Estimated by a model fitted to DFT

* diamond-cubic germanium [Fd-3m, no. 227], substitutional Ga atom neighboring a substitutional Zn atom: estimated HSE06 (remark: shallow levels aren't counted) (-2/-1) charge transition level above the VBM 0.27 eV
* cubic calcium fluoride, P substituting for Ca neighboring Sb substituting for Ca: ML-HSE06 complex binding energy (energy cost of separating the pair) for (P_Ca–Sb_Ca)^{0} from P_Ca^{-1} + Sb_Ca^{+1} 1.34 eV